Machine-learning estimates, not calculations

Na(110) bonded to Nb2O5(100) (B-type pentoxide structure) / ML-r²SCAN+rVV10 (remark: this method failed a lab check: a work of adhesion's change between two substrates) / work of separation 1.37 J/m²
Ti3InN(111) with a LaH2(111) overlayer / ML-r²SCAN+rVV10 / work of separation 2 J/m²
Fm-3m Rh(100) on Pm-3m CsBr(100) / ML-r²SCAN+rVV10 (remark: this method failed a lab check: work of separation) / work of separation 0.76 J/m²
Hf(0001) bonded to Mo2N(100) (anti-anatase structure) / ML-r²SCAN+rVV10 (remark: this method has passed no lab check, and failed one on pairs that react) / work of separation 4.24 J/m²
Cu3NbS4(110) with a Co2FeSi(110) overlayer / ML-r²SCAN+rVV10 (remark: this method failed a lab check: work of separation) / work of separation 1.45 J/m²
Pm-3m ScRh3(100) on I4/mmm TiAl3(001) / ML-r²SCAN+rVV10 / work of separation 6.31 J/m²
NbGa3(101) with a Zr5Al3C(10-10) overlayer / ML-r²SCAN+rVV10 / work of separation 3.34 J/m²
AgMg(110) bonded to YTaO4(−111) (M′-fergusonite structure) / ML-r²SCAN+rVV10 (remark: this method failed a lab check: a work of adhesion's change between two substrates) / work of separation 0.8 J/m²